Every entry in this file is a machine-learned estimate of what the listed functional would return, not a calculated or measured result. Some random noise has been added.

Within the surrogate r2SCAN approximation, the relaxed separation work (lower of the values for leaving the impurity on the film or on the substrate) for the Au(001)/aluminium diboride-type ScB2(10-11) junction incorporating F at a dose of 5.7e14 cm^-2 (remark: not checked against measurements) takes the value 0.6 J/m².
Within the surrogate r2SCAN approximation, the relaxed film-substrate work of separation for an interface holding 1.3e15 atoms/cm² of C between Cr(110) and YAlO3(001) (orthorhombic perovskite structure) (remark: not checked against measurements) takes the value 0.3 J/m².
Within surrogate r2SCAN+rVV10, the work of separation (relaxed, with the impurity staying on whichever surface gives the lower energy) for the Au(001)/W2C(101) (ζ-Fe2N structure) boundary decorated with an amount of B equivalent to 1.10 ML (remark: this method has passed no lab check, and failed one on pairs that react) comes to 2.7 J/m².
[surrogate HSE06] The neutral-state binding energy for Mg occupying one Si site and Mg substituting for Si on neighbouring sites in silicon is about 1.8 eV.
With exchange and correlation described by surrogate HSE06, the pair binding strength (energy by which the neutral pair lies below its separate neutral constituents) for the C interstitial adjacent to one F atom in place of a host Si atom in SiGe, ordered as zinc blende (the real alloy is random) is about 2.17 eV.
The interstitial binding energy (relative to the existing neutral cluster and a distant neutral interstitial, positive if bound) that surrogate HSE06 assigns to the Sn4V complex in silicon after capturing an extra Pd atom between lattice sites is 1.3 eV.
Here the work of separation after relaxation for the Cr(110)/HfO2(-111) (baddeleyite structure) junction incorporating 1.1e15 atoms/cm² of P (remark: this method failed a lab check: a work of adhesion's change between two substrates) is given by surrogate r2SCAN+rVV10 as 1.1 J/m2.
Going by surrogate HSE06, the binding energy (separated minus paired, all defects neutral) for the 1NN complex of an interstitial Na atom with the Li interstitial in silicon should be about 0.7 eV.
